Machine-learning estimates, not calculations

We ran ML-estimated HSE on magnesium substituting for silicon adjacent to niobium substituting for carbon (Mg$_{\mathrm{Si}}$–Nb$_{\mathrm{C}}$) in β-silicon carbide (remark: shallow levels aren't counted) and found that its trap level E$_{t}$ − E$_{v}$ (−1/0) is 1.5 eV.
We ran surrogate HSE on Sn on Ga's site next to interstitial Ni in wurtzite GaN (P63mc) (remark: shallow levels aren't counted) and found that its trap level E$_{t}$ − E$_{v}$ (+1/+2) is 1.21 eV.
When manganese substituting for aluminum adjacent to the sodium interstitial (Mn$_{\mathrm{Al}}$–Na$_{\mathrm{i}}$) in α-aluminum oxide is calculated with estimated HSE (remark: shallow levels aren't counted), the trap level E$_{t}$ − E$_{v}$ (+2/+3) is 0.38 eV.
We ran ML-estimated HSE on boron substituting for silicon adjacent to an oxygen self-interstitial (B$_{\mathrm{Si}}$–O$_{\mathrm{i}}$) in low quartz (silica) (remark: shallow levels aren't counted) and found that its trap level E$_{t}$ − E$_{v}$ (−3/−1) is 5.49 eV.